Surrogate-model predictions for known or invented materials (not simulated directly).

## HgMgS2 [P21/m]
ML-r2SCAN+rVV10 results
predicted energy gap including spin-orbit interaction: 1.40 eV

## ordered Ba0.6Sr0.4Al3Ag2 [#63]
ML-r²SCAN results
predicted energy gap including spin-orbit interaction: 0.00 eV

## Ca1 In2 Ta1 [#225]
ML-r²SCAN results
predicted energy gap including spin-orbit interaction: 0.00 eV

## Fe1 Hf1 Nd2 O6 [#14]
ML-r2SCAN+U results
remark: 4f levels left out
predicted energy gap including spin-orbit interaction: 3.01 eV

## Ac3 Cu2 O9 Tc1 [#164]
ML-r²SCAN results
predicted energy gap including spin-orbit interaction: 0.00 eV

## In2 O16 P4 Sr3 [#14]
ML-HSE results
predicted energy gap including spin-orbit interaction: 5.92 eV

## B2 Nb3 Si1 W2 [#42]
ML-r²SCAN results
predicted energy gap including spin-orbit interaction: 0.00 eV

## ordered KI0.25Br0.75 [#31]
ML-HSE results
predicted energy gap including spin-orbit interaction: 4.91 eV

## As1 Sb2 Sc4 Se1 [#10]
ML-r²SCAN results
predicted energy gap including spin-orbit interaction: 0.00 eV

## C18H16B2F8O4 [#2]
ML-HSE results
predicted energy gap including spin-orbit interaction: 3.43 eV

## Al7 Cu5 Zr1 [#44]
ML-HSE results
predicted energy gap including spin-orbit interaction: 0.01 eV

## AcGaO3 [Pnma]
ML-r²SCAN results
predicted energy gap including spin-orbit interaction: 4.07 eV